Neural-network predictions for known or invented materials (not simulated directly):

LiAg2SbS4 (I-42m), (001) surface, from the bulk band edges by ML-DFT-HSE06 -> ionization potential 5.89 eV
a-HfO2 with a Ru3Ag overlayer, interfacial oxygen 4.5 nm⁻² by ML-DFT-r2SCAN (remark: a learned potential made the glass) -> unrelaxed work of separation 2.26 J/m²